Values estimated by a neural network for known or invented materials.

| Crystal | Symmetry | System | Theory | Ionization potential [eV] |
|---|---|---|---|---|
| orthorhombic CdRbBr<sub>3</sub> | Pnma | (001) face, from the bulk band edges | ML-r2SCAN+rVV10 | 6.97 |